Estimates, from a fitted model

Columns: ML-estimated c-axis lattice constant [Å]; ML-estimated incompressibility [GPa]; ML-estimated Debye temperature Θ_D [K]; ML-estimated thermal conductivity κ [W/(m K)]
Cu9Mn3Sm2As7 [P-6]: 3.644, 92, 269, 2.5
Gd16.8Er4.2H21Br4I3O6Cu2 [R3]: 11.77, 61, 260, 1.5
Fe0.2Cr0.8F3 [R-3c]: 15.41, 35.3, 433, 3.4
TmSiPt2 [P6_222]: 6.89, 170, 281, 12
IrGa3Ce2 [P6/mmm]: 5.43, 91, 230, 2.3
Ga3TiMg4 [P4/mmm]: 7.24, 61, 374, 33
Rb1.8K0.2NiO2 [I4/mmm]: 13.93, 28.7, 210, 1.7
Re2.7Ir0.3N4 [R-3]: 9.52, 303, 406, 16
Sn3NiNd [I4mm]: 11.33, 78, 236, 20
Hf12Sc2S7 [P-6]: 5.73, 134, 281, 6.5
Zr2Al0.7Sb0.3C [P6_3/mmc]: 18.79, 133, 481, 19
BaLaCrSnO6 [I4/mcm]: 13.42, 151, 446, 2.6
NdOPSb [P4/nmm]: 12.36, 72, 269, 6.8
AgSe [R3m]: 16.67, 42.2, 148, 2.2
Pt5As4Zn4 [I4/m]: 5.76, 133, 211, 10
GaNiGe [P4/nmm]: 6.18, 122, 348, 44
AlReYb [P6_3/mmc]: 7.11, 119, 234, 8
OsNaCl6 [R-3]: 18.56, 13.4, 161, 1.2
Gd2Si2N [P4/mbm]: 7.25, 110, 380, 10
In7CoCl12 [R-3]: 17.20, 19.3, 161, 0.68
RhAgF6 [R-3]: 12.85, 23.9, 208, 2.0
Sm3Se4S12F [P6_3mc]: 7.82, 30.3, 225, 1.0
K3SiF7 [P4/mbm]: 5.63, 32.3, 316, 1.2
ordered Cs1.5K1.5WO3F3 [R-3]: 13.61, 30.4, 201, 0.80
OsZr2C [P6_3/mmc]: 9.44, 200, 375, 21
Al2CuDy [P4/nmm]: 6.65, 90, 389, 32
Ge0.88Zr0.005Sb0.099Ga0.001Te [R3m]: 17.81, 34.6, 202, 1.1
Ta3Co1.02Se1.2S4.8 [P6_322]: 11.85, 94, 286, 3.5
Ag2ZnO4 [I4_1/a]: 11.35, 120, 334, 4.3
TiNaSe2 [R-3m]: 19.65, 53, 275, 1.5
CuPdGd [P-62m]: 4.770, 92, 212, 20
Ba0.92Sr0.08MoO4 [I4_1/a]: 13.09, 57, 300, 3.3